SrSn0.25Ti0.75O3/LaGa0.5Sc0.5O3 heterostructure (substrate: NaTaO3(001))
functional: an ML model of a dielectric-dependent hybrid + spin-orbit coupling
remark: this method failed a lab check
valence band offset ΔE_v (positive if lower in LaGa0.5Sc0.5O3): -0.03 eV

LaInO3/CaSnO3 heterostructure (substrate: Ba0.5Pb0.5TiO3(001))
functional: an ML model of a dielectric-dependent hybrid + spin-orbit coupling
remark: this method failed a lab check
valence band offset ΔE_v (positive if lower in CaSnO3): 1.03 eV

SrSnO3/KTa0.5Nb0.5O3 on BaHf0.25Ti0.75O3(001)
functional: an ML model of a dielectric-dependent hybrid + spin-orbit coupling
remark: this method failed a lab check
valence band offset ΔE_v (positive if lower in KTa0.5Nb0.5O3): -0.64 eV

β-In0.25Ga1.75O3/β-Al0.25In0.25Ga1.5O3 on β-Al0.75In0.25GaO3(010)
functional: an ML model of a dielectric-dependent hybrid + spin-orbit coupling
remark: this method failed a lab check
valence band offset ΔE_v (positive if lower in β-Al0.25In0.25Ga1.5O3): -0.04 eV

Ba0.5Pb0.5HfO3/Sr0.5Pb0.5Hf0.75Sn0.25O3 heterostructure (substrate: PbSnO3(001))
functional: an ML model of a dielectric-dependent hybrid + spin-orbit coupling
remark: this method failed a lab check
valence band offset ΔE_v (positive if lower in Sr0.5Pb0.5Hf0.75Sn0.25O3): -0.15 eV

β-Al0.5In0.25Ga1.25O3/β-Al0.75In0.25GaO3 heterostructure (substrate: β-Al0.25In0.25Ga1.5O3(010))
functional: an ML model of a dielectric-dependent hybrid + spin-orbit coupling
remark: this method failed a lab check
valence band offset ΔE_v (positive if lower in β-Al0.75In0.25GaO3): 0.08 eV

LaAl0.5Lu0.5O3/K0.5Na0.5Ta0.5Nb0.5O3 heterostructure (substrate: YInO3(001))
functional: an ML model of a dielectric-dependent hybrid + spin-orbit coupling
remark: this method failed a lab check
valence band offset ΔE_v (positive if lower in K0.5Na0.5Ta0.5Nb0.5O3): 0.10 eV

KNbO3/BaSn0.25Ti0.75O3 heterostructure (substrate: La0.5Bi0.5Al0.25In0.75O3(001))
functional: an ML model of a dielectric-dependent hybrid + spin-orbit coupling
remark: this method failed a lab check
valence band offset ΔE_v (positive if lower in BaSn0.25Ti0.75O3): 0.18 eV

β-Al0.5In0.25Ga1.25O3/β-Al0.75In0.25GaO3 heterostructure (substrate: β-Al0.75Ga1.25O3(−201))
functional: an ML model of a dielectric-dependent hybrid + spin-orbit coupling
remark: this method failed a lab check
valence band offset ΔE_v (positive if lower in β-Al0.75In0.25GaO3): 0.11 eV

SrSn0.5Ti0.5O3/BaZr0.25Ti0.75O3 heterostructure (substrate: SrTiO3(001))
functional: an ML model of a dielectric-dependent hybrid + spin-orbit coupling
remark: this method failed a lab check
valence band offset ΔE_v (positive if lower in BaZr0.25Ti0.75O3): -0.41 eV

SrGeO3/LaScO3 heterostructure (substrate: La0.5Bi0.5Al0.25In0.75O3(001))
functional: an ML model of a dielectric-dependent hybrid + spin-orbit coupling
remark: this method failed a lab check
valence band offset ΔE_v (positive if lower in LaScO3): 0.15 eV

Sr0.5Ca0.5SnO3/SrZrO3 heterostructure (substrate: PrScO3(001))
functional: an ML model of a dielectric-dependent hybrid + spin-orbit coupling
remark: this method failed a lab check
valence band offset ΔE_v (positive if lower in SrZrO3): -0.18 eV

Y0.5Bi0.5ScO3/NaSbO3 on LSAT(001)
functional: an ML model of a dielectric-dependent hybrid + spin-orbit coupling
remark: this method failed a lab check
valence band offset ΔE_v (positive if lower in NaSbO3): 1.94 eV

β-Al0.75Ga1.25O3/β-Al0.25In0.25Ga1.5O3 on β-Al0.5In0.25Ga1.25O3(−201)
functional: an ML model of a dielectric-dependent hybrid + spin-orbit coupling
remark: this method failed a lab check
valence band offset ΔE_v (positive if lower in β-Al0.25In0.25Ga1.5O3): -0.19 eV

SrZr0.5Ti0.5O3/Y0.5Bi0.5Sc0.25Lu0.75O3 heterostructure (substrate: BiInO3(001))
functional: an ML model of a dielectric-dependent hybrid + spin-orbit coupling
remark: this method failed a lab check
valence band offset ΔE_v (positive if lower in Y0.5Bi0.5Sc0.25Lu0.75O3): -1.01 eV

β-AlIn0.25Ga0.75O3/β-Al1.25In0.25Ga0.5O3 heterostructure (substrate: β-Ga2O3(010))
functional: an ML model of a dielectric-dependent hybrid + spin-orbit coupling
remark: this method failed a lab check
valence band offset ΔE_v (positive if lower in β-Al1.25In0.25Ga0.5O3): 0.06 eV

LaScO3/KTa0.75Sb0.25O3 on SrTiO3(001)
functional: an ML model of a dielectric-dependent hybrid + spin-orbit coupling
remark: this method failed a lab check
valence band offset ΔE_v (positive if lower in KTa0.75Sb0.25O3): 0.50 eV

CaZr0.5Sn0.5O3/LaScO3 heterostructure (substrate: SrZr0.75Sn0.25O3(001))
functional: an ML model of a dielectric-dependent hybrid + spin-orbit coupling
remark: this method failed a lab check
valence band offset ΔE_v (positive if lower in LaScO3): -0.67 eV

LaScO3/KTaO3 heterostructure (substrate: Ba0.5Ca0.5ZrO3(001))
functional: an ML model of a dielectric-dependent hybrid + spin-orbit coupling
remark: this method failed a lab check
valence band offset ΔE_v (positive if lower in KTaO3): -0.13 eV

SrHfO3/BaZr0.25Ti0.75O3 heterostructure (substrate: BaTiO3(001))
functional: an ML model of a dielectric-dependent hybrid + spin-orbit coupling
remark: this method failed a lab check
valence band offset ΔE_v (positive if lower in BaZr0.25Ti0.75O3): -0.52 eV

KTa0.25Sb0.75O3/PbTiO3 heterostructure (substrate: K0.5Ag0.5TaO3(001))
functional: an ML model of a dielectric-dependent hybrid + spin-orbit coupling
remark: this method failed a lab check
valence band offset ΔE_v (positive if lower in PbTiO3): -1.69 eV

K0.5Na0.5TaO3/LaAl0.25Lu0.75O3 heterostructure (substrate: La0.5Bi0.5ScO3(001))
functional: an ML model of a dielectric-dependent hybrid + spin-orbit coupling
remark: this method failed a lab check
valence band offset ΔE_v (positive if lower in LaAl0.25Lu0.75O3): -0.44 eV

Ba0.5Pb0.5HfO3/LaLuO3 on Ba0.5Sr0.5ZrO3(001)
functional: an ML model of a dielectric-dependent hybrid + spin-orbit coupling
remark: this method failed a lab check
valence band offset ΔE_v (positive if lower in LaLuO3): -0.01 eV

β-In0.5Ga1.5O3/β-Al0.75In0.5Ga0.75O3 heterostructure (substrate: β-Ga2O3(001))
functional: an ML model of a dielectric-dependent hybrid + spin-orbit coupling
remark: this method failed a lab check
valence band offset ΔE_v (positive if lower in β-Al0.75In0.5Ga0.75O3): 0.03 eV

LaScO3/K0.5Na0.5SbO3 on PrScO3(001)
functional: an ML model of a dielectric-dependent hybrid + spin-orbit coupling
remark: this method failed a lab check
valence band offset ΔE_v (positive if lower in K0.5Na0.5SbO3): 0.36 eV

KTa0.25Nb0.75O3/BaZr0.25Ti0.75O3 heterostructure (substrate: LaScO3(001))
functional: an ML model of a dielectric-dependent hybrid + spin-orbit coupling
remark: this method failed a lab check
valence band offset ΔE_v (positive if lower in BaZr0.25Ti0.75O3): 0.13 eV

LaAl0.5Sc0.5O3/PbSnO3 heterostructure (substrate: Sr0.5Pb0.5ZrO3(001))
functional: an ML model of a dielectric-dependent hybrid + spin-orbit coupling
remark: this method failed a lab check
valence band offset ΔE_v (positive if lower in PbSnO3): -0.51 eV

SrSn0.75Ge0.25O3/BaSn0.5Ge0.5O3 on K0.5Ag0.5Ta0.75Sb0.25O3(001)
functional: an ML model of a dielectric-dependent hybrid + spin-orbit coupling
remark: this method failed a lab check
valence band offset ΔE_v (positive if lower in BaSn0.5Ge0.5O3): -0.34 eV

β-Al0.5In0.25Ga1.25O3/β-Al1.5In0.5O3 on β-Al1.5Ga0.5O3(−201)
functional: an ML model of a dielectric-dependent hybrid + spin-orbit coupling
remark: this method failed a lab check
valence band offset ΔE_v (positive if lower in β-Al1.5In0.5O3): 0.19 eV

CaHfO3/Sr0.5Pb0.5ZrO3 heterostructure (substrate: PbHfO3(001))
functional: an ML model of a dielectric-dependent hybrid + spin-orbit coupling
remark: this method failed a lab check
valence band offset ΔE_v (positive if lower in Sr0.5Pb0.5ZrO3): -1.23 eV

LaScO3/SrZr0.5Sn0.5O3 heterostructure (substrate: GdScO3(001))
functional: an ML model of a dielectric-dependent hybrid + spin-orbit coupling
remark: this method failed a lab check
valence band offset ΔE_v (positive if lower in SrZr0.5Sn0.5O3): 0.78 eV

AgTa0.5Nb0.5O3/YSc0.5In0.5O3 heterostructure (substrate: NaSbO3(001))
functional: an ML model of a dielectric-dependent hybrid + spin-orbit coupling
remark: this method failed a lab check
valence band offset ΔE_v (positive if lower in YSc0.5In0.5O3): 0.98 eV